Estimated by a model fitted to DFT

alpha-Al2O3 (R-3c), pair made of substitutional Be on the Al site and substitutional Li on the Al site by ML-estimated hybrid DFT (HSE06) (remark: shallow levels aren't counted) → transition level above valence band (+2/+1) 0.36 eV
4H-SiC, pair made of substitutional Zn on the C site and a vacancy on the C sublattice by ML-predicted hybrid DFT (HSE06) (remark: shallow levels aren't counted) → transition level above valence band (+1/0) 1.07 eV
HfO2 (Pca21), In on Hf's site next to Si on Hf's site by ML-estimated hybrid DFT (HSE06) (remark: shallow levels aren't counted) → transition level above valence band (+2/+1) 0.41 eV